Surrogate-model predictions

Crystal; Method; Remark; Work of separation [J/m^2]
DyH2(111) on an Yb(100) substrate; surrogate r²SCAN+rVV10; -; 1.34
ThIr5(0001) on a SmSI(0001) substrate; surrogate r²SCAN+rVV10; this method failed a lab check: work of separation; 1.01
Nb(100) on a NaF(100) substrate; surrogate r²SCAN+rVV10; this method failed a lab check: work of separation; 1.05
TiN(100) on a cubic La(110) substrate; surrogate r²SCAN+rVV10; -; 1.74
Hf5Si3(0001) on a La2GeI2(0001) substrate; surrogate r²SCAN+rVV10; this method failed a lab check: work of separation; 1.08
LaZn5(0001) on a NdCd(111) substrate; surrogate r²SCAN+rVV10; -; 2.66
TiSi(210) on a K2PtCl6(100) substrate; surrogate r²SCAN+rVV10; this method failed a lab check: work of separation; 0.5
Pm-3m TbZn(100) on Cmc21 Cs2Se3(010); surrogate r²SCAN+rVV10; this method failed a lab check: work of separation; 1.77
LiGa(100) on a Ba2BiSbO6(01-12) substrate; surrogate r²SCAN+rVV10; this method failed a lab check: work of separation; 0.83
Nb3S4(11-20) on a PtTe2(0001) substrate; surrogate r²SCAN+rVV10; -; 0.4
I4/mcm Zr2Ni(110) on F-43m ScPdSb(100); surrogate r²SCAN+rVV10; this method failed a lab check: work of separation; 2.41
P63/mmc Ti2InN(0001) on Cmcm ZrTe5(010); surrogate r²SCAN+rVV10; -; 2.23
Ni(111) on N-ended Ta2N(0001) (ε-Fe2N structure); surrogate r²SCAN+rVV10; this method has passed no lab check, and failed one on pairs that react; 3.09
Ti3SiC2(0001) on a ZnCN2(110) substrate; surrogate r²SCAN+rVV10; this method failed a lab check: work of separation; 2.33
Nb2GaC(0001) on a hexagonal MoTe2(0001) substrate; surrogate r²SCAN+rVV10; this method failed a lab check: work of separation; 1.94
P63/mmc Tc(0001) on F-43m AlAs(110); surrogate r²SCAN+rVV10; this method failed a lab check: work of separation; 2.33
Pd13Te3(100) on an YNiBi(100) substrate; surrogate r²SCAN+rVV10; this method failed a lab check: work of separation; 2.5
Ir(111) on a Te4O9(0001) substrate; surrogate r²SCAN+rVV10; this method failed a lab check: work of separation; 1.29
PdGe(011) on a tetragonal YSi2(101) substrate; surrogate r²SCAN+rVV10; -; 1.93
MgTa2O6(100) on a CaSe(100) substrate; surrogate r²SCAN+rVV10; -; 0.5
YAg(110) on a Nb(111) substrate; surrogate r²SCAN+rVV10; -; 2.7
InS(010) on a Cs2HgO2(101) substrate; surrogate r²SCAN+rVV10; -; 0.3
TiTe2(0001) on a Ti3Ge(110) substrate; surrogate r²SCAN+rVV10; -; 1.36
Fm-3m Au(111) on P-31m CdAs2O6(10-11); surrogate r²SCAN+rVV10; this method failed a lab check: work of separation; 0.57
CoSi(111) on a cubic GaN(111)A substrate; surrogate r²SCAN+rVV10; this method failed a lab check: work of separation; 4.15
Ta(100) on a ScGe2(010) substrate; surrogate r²SCAN+rVV10; -; 4.11
Ti3AlC(100) on an Y2C3(100) substrate; surrogate r²SCAN+rVV10; -; 3.14
MoP(10-10) on a ScPtSb(110) substrate; surrogate r²SCAN+rVV10; this method failed a lab check: work of separation; 1.93
CaAl4O7(100) on a ZnCN2(100) substrate; surrogate r²SCAN+rVV10; -; 1.02
InAs(111)A on a KNdS2(0001) substrate; surrogate r²SCAN+rVV10; -; 0.31
Pm-3m LaPd3(100) on P63/mmc MoTe2(0001); surrogate r²SCAN+rVV10; this method failed a lab check: work of separation; 1.34
V3B4(110) on a SrSe(100) substrate; surrogate r²SCAN+rVV10; this method failed a lab check: work of separation; 0.96